Output of a DFT surrogate (not simulated directly)

amorphous arsenic-antimony-tellurium-selenium-sulfur (24 at.% As, 38 at.% Sb, 12 at.% Te, 18 at.% Se and 8 at.% S) by ML-HSE06 (remark: a learned potential made the glass) => estimated band gap E_g excluding band-tail states 1.46 eV
SrHfSb2(10-17) surface in #166 by ML-r2SCAN => E_surf 0.66 J/m²
amorphous B92Ge8 oxynitride with 25% N by ML-r2SCAN+rVV10 (remark: a learned potential made the glass) => dens. 2.15 g cm⁻³
Ag2ZnSiS4(010) surface in #31 by an ML model of the study of adsorption in HSE06+D4 (starting from r2SCAN's structures) => energy change on sulfur adsorption using the HSE06 hybrid functional with Grimme's D4 dispersion 1.10 eV
Cs(110)/ZnIn2Te4(100) by ML-r2SCAN+rVV10 (remark: this method failed a lab check) => work of interfacial separation 0.90 J/m²
a-Y20Si19.2O45.6N15.2 by ML-r2SCAN (remark: a learned potential made the glass) => E_form -2.88 eV/atom
BiOF(001) covered by La2SiO5(100) by ML-r2SCAN+rVV10 with HSE06 band edges => VBO (La2SiO5 relative to BiOF) 0.67 eV
crystalline MoZnC2 on amorphous ZrO2 by ML-r2SCAN (remark: a learned potential made the glass; this method failed a lab check) => effective metal work function 3.95 eV
Zr2TaMg3 in R-3m, (01-15) surface by ML-r2SCAN => electron work function 3.75 eV
ZnCaIn4Te8 in #8 by ML-r2SCAN+rVV10 and PBEsol+U => static ε_r 13.4
Cr2Fe3CuAuO11 in Ia-3 by ML-r2SCAN+U, with HSE06's ε∞ => static ε_r 26.6
La6BiSb2Se3(10-12) surface in #164 by ML-r2SCAN+rVV10 => E_surf 0.70 J/m²
amorphous germanium-tellurium-selenium (14 at.% Ge, 77 at.% Te and 9 at.% Se) by ML-r2SCAN with HSE06's shift (remark: a learned potential made the glass; this method failed a lab check) => estimated optical gap E_opt from Tauc extrapolation 0.64 eV
single-layer Bi2Se3 contacted by CoSi2(111) by ML-r2SCAN+rVV10 with HSE06 band edges (remark: this method failed a lab check) => Schottky barrier to the conduction band -0.55 eV
Ti3N4 in C2/m, at 300 K by ML-r2SCAN => lattice thermal conductivity without isotope scattering 7.2 W/(m K)
BaCd2S3 in #164 by ML-r2SCAN and r2SCAN+rVV10 => static ε_r 24.4
iron-cobalt-boron metallic glass (80 at.% Fe, 6 at.% Co and 14 at.% B) by ML-r2SCAN (remark: a learned potential made the glass; the modulus is about 15% above a fully relaxed glass's) => Young's modulus E 163 GPa
La3CuSnSe3 in #71 by ML-DD-r2SCANH with spin-orbit coupling => estimated band gap 0.37 eV
TaGe2 on In2AsP(110) by ML-r2SCAN => specific interface energy γ_i 1.14 J/m²
Be2AlIn3SnSb2Te3 in Pmma, (012) surface by ML-r2SCAN+rVV10 => E_surf 0.62 J/m²
Mn2Ge4O11 in #2 by ML-r2SCAN+U => modulus of elasticity in shear 48.6 GPa
a-Ti21.5Nb7.2Sc2.3Zr1.6O67.5 by ML-r2SCAN+rVV10 (remark: a learned potential made the glass) => dens. 4.22 g cm⁻³
Cd4Se3S in #121, V_Se defect by ML-HSE06 (remark: further charges may be stable) => ε(0/-1) − E_v 2.02 eV
MoSn2(0001) [P6_3/mmc] covered by Cu2HgSiTe4(001), fit 2 by ML-r2SCAN+rVV10 with HSE06 band edges => VBO (Cu2HgSiTe4 relative to MoSn2) 0.11 eV
Zr15VH11Cl2O2 in #15 by ML-r2SCAN+rVV10 => estimated band gap 0.00 eV
FeNbO4 in Pbcn, Ti on Nb's site, in the growth that favours it most by ML-r2SCAN with HSE06 band edges (remark: further charges may be stable) => defect formation energy with E_F halfway between the VBM and CBM 0.14 eV
RuAl(110) on N-terminated TaN(10−12) (tungsten carbide type) by ML-r2SCAN+rVV10 (remark: this method failed a lab check) => work of separation (WoS) 2.80 J/m²
MgB2 on Ge(110) by ML-r2SCAN => specific interface energy γ_i 0.89 J/m²
Pd2MoO6 in C2/c, (11-1) surface, from the bulk band edges by ML-r2SCAN+U => E_vac − E_VBM 6.89 eV
HgSbP(0001) surface in #160 by an ML model of the study of adsorption in HSE06+D4 (starting from r2SCAN's structures) => OH adsorption energy (HSE06+D4) 0.91 eV
Co2Si/Ge(111) contact by ML-r2SCAN with HSE06 band edges (remark: this method failed a lab check) => Schottky barrier to the conduction band 0.59 eV
a-La31Zr13.3O20.6N35.1 by ML-r2SCAN+rVV10 (remark: a learned potential made the glass) => E_form -2.32 eV/atom